formula; symmetry; system; functional; remark; result
BaAgSc2Al; I-4m2; -; ML-r2SCAN meta-GGA; -; reflectance at 450 nm 47.8 %
wurtz-stannite Ag2CdGeS4; -; silver monovacancy (VAg), Δμ at the growth limit of lowest defect ΔH_f; ML-r2SCAN with HSE06 band edges; further charges may be stable; defect formation energy ΔH_D,q (q = -1, E_F = E_V) 1.11 eV
Sc2Au3Zn; P-3m1; -; ML-r2SCAN meta-GGA; -; interband ε_2 at 1 eV 36.6
Ba10Pr3Y2Sc5S25; Cmc21; -; ML-r2SCAN+rVV10; 4f levels left out; band-gap shift per unit pressure -39 meV/GPa
NaGaO2; P-3m1; -; ML-HSE06 hybrid DFT; -; refractive index (RI) 1.79
Ir2GaZn; Pmc21; -; ML-r2SCAN meta-GGA; -; lowest plasmon energy ħω_pl 20.2 eV
LiZrIrPd; Immm; -; ML-r2SCAN meta-GGA; -; interband ε_2 at 0.5 eV 69
Li4Mn2(Ga2O7)F6; Pccm; -; ML-r2SCAN+U shifted to the HSE06 gap; -; index of refraction at 589 nm 1.90
BaSn5; P6/mmm; -; ML-r2SCAN meta-GGA; -; unscreened Drude ħω_p 6.31 eV
Mn2Tl5; P-6m2; -; ML-r2SCAN meta-GGA; -; energy advantage of parallel spin alignment over the best alternative arrangement -23 meV per magnetic atom
Sc3Ir2Se; P4/mmm; -; ML-r2SCAN meta-GGA; probably metallic, and in good metals electrons carry most of the heat; minimum lattice contribution to the thermal conductivity 0.782 W m-1 K-1
Cu2SiO4; Pnma; -; ML-r2SCAN+U; -; highest zone-center longitudinal optical phonon frequency 1058 cm^-1